Estimates from a network trained on simulations

## film of Ga₂Se₃(010) (Cc) on Ag₂O₃(110) (Fdd2)
ML-r2SCAN+rVV10 with HSE06 band edges results
Ev(Ga₂Se₃) - Ev(Ag₂O₃): 0.97 eV

## Pnma MoO3(100) on Fd-3m ZnAl2S4(111)
ML-r2SCAN+rVV10 with HSE06 band edges results
Ev(MoO₃) - Ev(ZnAl₂S₄): -2.51 eV

## film of Cu₂ZnSnS₄(001) (I-4) on LaAlO₃(01-12) (R-3c)
ML-r2SCAN+rVV10 with HSE06 band edges results
Ev(Cu₂ZnSnS₄) - Ev(LaAlO₃): 1.81 eV

## film of ScNiSb(100) (F-43m) on Mg₃Sb₂(0001) (P-3m1), coincidence cell 3
ML-r2SCAN+rVV10 with HSE06 band edges results
Ev(ScNiSb) - Ev(Mg₃Sb₂): 0.58 eV

## film of ZrO₂(110) (Fm-3m) on Hf₂N₂S(01-11) (P-3m1)
ML-r2SCAN+rVV10 with HSE06 band edges results
Ev(ZrO₂) - Ev(Hf₂N₂S): -2.61 eV

## film of GaP(110) (F-43m) on Ba₂ZnN₂(001) (I4/mmm), coincidence cell 3
ML-r2SCAN+rVV10 with HSE06 band edges results
Ev(GaP) - Ev(Ba₂ZnN₂): -1.30 eV

## film of ZrSiO₄(110) (I4₁/amd) on InS(010) (Pnnm)
ML-r2SCAN+rVV10 with HSE06 band edges results
Ev(ZrSiO₄) - Ev(InS): -3.02 eV

## film of HfSiO₄(110) (I4₁/amd) on BaPbO₃(121) (Imma)
ML-r2SCAN+rVV10 with HSE06 band edges results
Ev(HfSiO₄) - Ev(BaPbO₃): -0.94 eV

## film of GaP(111)B (F-43m) on Mg₂Si(110) (Fm-3m)
ML-r2SCAN+rVV10 with HSE06 band edges results
Ev(GaP) - Ev(Mg₂Si): -0.45 eV

## film of HfSe₂(0001) (P-3m1) on CdF₂(111) (Fm-3m)
ML-r2SCAN+rVV10 with HSE06 band edges results
Ev(HfSe₂) - Ev(CdF₂): 3.34 eV

## film of CuCrO₂(1-102) (R-3m) on GaN(10-10) (P6₃mc)
ML-r2SCAN+rVV10 with HSE06 band edges results
Ev(CuCrO₂) - Ev(GaN): 0.62 eV

## film of BaCu₂S₂(100) (Pnma) on Gd₂O₃(110) (Ia-3)
ML-r2SCAN+rVV10 with HSE06 band edges results
remark: 4f levels left out
Ev(BaCu₂S₂) - Ev(Gd₂O₃): 2.52 eV